Estimated by a model fitted to DFT

crystal & theory & remark & result \\
\hline
Pm-3m LuPd(100) on Fm-3m Na2S(110) & ML-r²SCAN+rVV10 & this method failed a lab check: work of separation & separation work 0.99 J/m^2 \\
film of Fm-3m RbCl(100) on Fm-3m NaI(100) & ML-r²SCAN+rVV10 & - & separation work 0.32 J/m^2 \\
Fd-3m YIr2(110) on P63/mmc Ti2AlN(0001) & ML-r²SCAN+rVV10 & - & separation work 5.13 J/m^2 \\
film of Fm-3m ThN(111) on P-3m1 SrMg2Bi2(0001) & ML-r²SCAN+rVV10 & this method failed a lab check: work of separation & separation work 1.31 J/m^2 \\
film of C2/c BiO2(100) on P6_3mc AlN(11-20) & ML-r²SCAN+rVV10 & - & separation work 1.57 J/m^2 \\
Sb(0001)/Si-terminated Mo3Si(110) (A15 type) stack & ML-r²SCAN+rVV10 & this method has passed no lab check, and failed one on pairs that react & ideal work of separation (W_sep) 1.14 J/m^2 \\
film of I4/mmm TiH2(101) on P-3m1 CaCd2Sb2(0001) & ML-r²SCAN+rVV10 & this method failed a lab check: work of separation & separation work 0.88 J/m^2 \\
P63/mmc Co(0001) on P-6m2 ZrTe(10-11) & ML-r²SCAN+rVV10 & - & separation work 3.05 J/m^2 \\
Fm-3m TiN(100) on Fm-3m Ag(111) & ML-r²SCAN+rVV10 & - & separation work 1.3 J/m^2 \\
P4/mmm Ba2Nb5O9(001) on P4/nmm SnO(001) & ML-r²SCAN+rVV10 & this method failed a lab check: work of separation & separation work 0.71 J/m^2 \\
Be(0001)/LiYF4(101) (scheelite type) stack & ML-r²SCAN+rVV10 & this method failed a lab check: a work of adhesion's change between two substrates & ideal work of separation (W_sep) 0.49 J/m^2 \\
film of Pm-3m SrTl(100) on Imm2 Cu2SnTe3(010) & ML-r²SCAN+rVV10 & - & separation work 1.78 J/m^2 \\
film of I-42d CuInTe2(001) on F-43m TbNiSb(100) & ML-r²SCAN+rVV10 & - & separation work 1.58 J/m^2 \\
film of I-42m Cu2CdSnS4(001) on Fd-3m Co3O4(100) & ML-r²SCAN+rVV10 & - & separation work 1.55 J/m^2 \\
I4/mmm Ca4As2O(001) on F-43m AlP(110) & ML-r²SCAN+rVV10 & - & separation work 0.73 J/m^2 \\
P42/n Zr3Si(110) on I41/a CaWO4(001) & ML-r²SCAN+rVV10 & this method failed a lab check: work of separation & separation work 2.1 J/m^2 \\
I-4 ZnGa2Te4(100) on R-3m CuCrO2(01-12) & ML-r²SCAN+rVV10 & - & separation work 0.56 J/m^2 \\
film of R-3m AgScO2(01-12) on Pbcn AlTaO4(010) & ML-r²SCAN+rVV10 & - & separation work 1.64 J/m^2 \\
film of Fm-3m GeTe(111) on R-3m NaRhO2(10-14) & ML-r²SCAN+rVV10 & - & separation work 1.08 J/m^2 \\
C2221 BaNb2O6(010) on Cc Cu2SiSe3(010) & ML-r²SCAN+rVV10 & - & separation work 1.15 J/m^2 \\
film of P2_1/c Pd7Se2(001) on Pm-3m ScPd3(110) & ML-r²SCAN+rVV10 & - & separation work 2.95 J/m^2 \\
film of P-3m1 PdTe2(0001) on P4/nmm AgLaOS(001) & ML-r²SCAN+rVV10 & this method failed a lab check: work of separation & separation work 0.98 J/m^2 \\
film of Pm-3m LaPd3(100) on P6_3/mmc Hf(10-11) & ML-r²SCAN+rVV10 & - & separation work 4.6 J/m^2 \\
I-42d ZnGeAs2(110) on F-43m ScAuSn(110) & ML-r²SCAN+rVV10 & - & separation work 1.6 J/m^2 \\